Estimates only: a machine-learned model predicted what each named method would give, and no value below is a calculation or measurement. Some random noise has been added.

System: the Be-on-Si substitution paired with a single P atom replacing Si at nearest-neighbour distance in 3C-SiC; functional: ML-estimated HSE06; binding energy (cost of moving the two defects far apart, all species neutral): about 2.3 eV.
Density functional theory with ML-estimated HSE06 puts the complex binding energy (sum of the two neutral formation energies minus that of the neutral pair) for interstitial Mo in the first coordination shell of the Si-on-As substitution in zinc-blende GaAs at 1.2 eV.
Note on the nearest-neighbour pair of the Nb-on-Cu substitution and the Cu_i defect in cuprite Cu2O: neutral-state binding energy with ML-estimated HSE06 is 1.0 eV.
In ML-estimated HSE06, the binding energy associated with the first-neighbour pair formed by C occupying one Cu site and substitutional Re on the Cu site in Cu2O (Pn-3m) (remark: all defects neutral) is 2.21 eV.
For a single Sb vacancy directly beside Pt at a site normally held by Ga in zinc-blende GaSb (remark: all defects neutral), we find the ML-estimated HSE06 binding energy to be 1.6 eV.
Method: ML-estimated HSE06; property: pair binding energy (energy of the isolated neutral defects minus that of the neutral pair); structure: a single W atom replacing Al adjacent to Ti substituting for Al in AlN; value: about 0.6 eV.
In this work, the neutral binding energy (referenced to the two isolated neutral defects, positive if pairing is favoured) for the nearest-neighbour configuration of an extra Li atom between lattice sites and interstitial Sc in CeO2 (Fm-3m) at the ML-estimated HSE06 level is 1.3 eV.
The pair dissociation energy (energy needed to split the neutral pair into isolated neutral defects) that ML-estimated HSE06 assigns to a vacancy left by a missing Si atom paired with Pd on the Si sublattice at nearest-neighbour distance in SiC (P63mc) is 0.9 eV.
